Values estimated by a neural network.

When Sn-site Sb in Sn2PtFeTa2 in I-42d is calculated with ML-r2SCAN with HSE06 band edges (remark: further charges may be stable), the ε(0/+1) − Ev is 1.41 eV. When interstitial Cu in Cu5Hf3Lu2O12 in R-3m is calculated with ML-r2SCAN with HSE06 band edges (remark: further charges may be stable), the ε(0/+1) − Ev is 1.95 eV. We ran ML-hybrid DFT (HSE06) on Hf on La's site in BaLaAuSeS2 in P-1 (remark: further charges may be stable) and found that its ε(0/+1) − Ev is 1.91 eV. We ran ML-r2SCAN+rVV10 with HSE06 band edges on Na-site Ca in SmNaSe2 in R-3m (remark: further charges may be stable; 4f levels left out) and found that its ε(0/+1) − Ev is 2.49 eV. We ran ML-hybrid DFT (HSE06) on N on O's site in RbMgP3O9 in P-6c2 (remark: further charges may be stable) and found that its ε(0/+1) − Ev is 0.09 eV. When interstitial S in As2Se2S in Pnma is calculated with ML-hybrid DFT (HSE06) (remark: further charges may be stable), the ε(0/+1) − Ev is 0.28 eV. We ran ML-hybrid DFT (HSE06) on interstitial Ag in BiAgTe2 in R-3m (remark: further charges may be stable) and found that its ε(0/+1) − Ev is 0.49 eV. When a F vacancy in InLiF4 in Pbcn is calculated with ML-r2SCAN with HSE06 band edges (remark: further charges may be stable), the ε(0/+1) − Ev is 5.50 eV.